Throughout this document, values are a machine-learned model's estimates of what the named functional would produce, not calculations or measurements. Some random noise has been added.

The predicted incremental binding energy (separate cluster and interstitial minus the combined complex, all neutral) for the Na_i defect attached to a vacancy with one In on neighbouring lattice sites in silicon, using surrogate HSE06, is 1.9 eV.
For the Ta_i defect at the Si(001) face beneath a layer of PtSn2 (relaxed from COD 1539835) (remark: an idealized interface), surrogate r2SCAN gives the dopant segregation energy as about -1.85 eV.
What does surrogate r2SCAN give for the interfacial dopant segregation energy of a single Sc interstitial at the junction of NiSi (MnP type) and SiGe(110) (remark: an idealized interface)? -1.95 eV.
When a defect pair in bulk 2H-WSe2 with interstitial S next to C at an interstitial site is treated with surrogate HSE06, the neutral-pair binding energy (positive when the pair is more stable than its separate neutral parts) is 0.5 eV.
The surrogate HSE06 number for the interstitial binding energy (relative to the existing neutral cluster and a distant neutral interstitial, positive if bound) of the Li_i defect added to the Sb3V complex in Ge is about 1.13 eV.
Within the surrogate r2SCAN+rVV10 approximation, the relaxed separation energy per unit area for Pd(111) in contact with spinel-type MgAl2O4(001) across an interface containing O impurities at 8.4e14 cm⁻² (remark: this method failed a lab check: a work of adhesion's change between two substrates) takes the value 0.9 J/m².
Based on surrogate r2SCAN+rVV10, the relaxed work of adhesion for the Ir(111)/Sr2TiO4(001) (K2NiF4 structure) junction incorporating F at a dose of 6.0e14 cm^-2 (remark: this method failed a lab check: a work of adhesion's change between two substrates) is estimated at 1.5 J/m².
In this work, the dopant segregation energy (best interface site relative to the semiconductor interior, negative if the interface is preferred) for N at a site normally held by Si where VNi2Ga (relaxed from COD 1522462) meets SiGe(110) (remark: an idealized interface) at the surrogate r2SCAN level is -1.89 eV.
If surrogate r2SCAN+rVV10 is used for Ru(0001) on TaN(10-10) (tungsten carbide structure) with 7.1e14 atoms/cm² of Si trapped beneath the film (remark: this method has passed no lab check, and failed one on pairs that react), the resulting film-substrate work of separation (including relaxation, with the impurity remaining on the surface where it is more stable) is about 2.8 J/m2.
With exchange and correlation described by surrogate HSE06, the neutral-pair binding energy (positive when the pair is more stable than its separate neutral parts) for the S-on-O substitution immediately neighbouring an extra Al atom between lattice sites in rutile GeO2 is about -0.06 eV.
The surrogate r2SCAN result for the interfacial dopant segregation energy of a single Sc interstitial located at the Si(110)/NiSi2 (fluorite type) boundary (remark: an idealized interface) is about -1.7 eV.
The surrogate r2SCAN number for the dopant segregation energy of substitutional B on the Ge site at the interface of Ge(001) with an overlayer of Y (hcp) (remark: an idealized interface) is -0.6 eV.
Estimated interstitial trapping energy for the defect in Si (Fd-3m) made by adding Na at an interstitial site to a vacancy whose nearest neighbours include one P (remark: all defects neutral) (surrogate HSE06): about 2.4 eV.
In the case of a complex of Se on the O sublattice and the B_i defect at nearest-neighbour separation in Y2O3 (Ia-3), the binding energy (separated minus paired, all defects neutral) from surrogate HSE06 is -0.1 eV.
Our surrogate r2SCAN+rVV10 estimate of the relaxed work of adhesion for the Pd(001)/PdCoO2(01-12) (delafossite structure) boundary decorated with 4.4 O atoms per square nanometre (remark: this method has passed no lab check, and failed one on pairs that react) is 1.89 J/m2.
